ML-r²SCAN+U predicts that monoclinic BaCaCoF7 [P2/c, #13] has an effective hole mass of 30.6 m0.
ML-r²SCAN+rVV10 predicts that tetragonal C24H28LiN8S4Sm [I-4, #82] has an effective hole mass of 9.1 m0.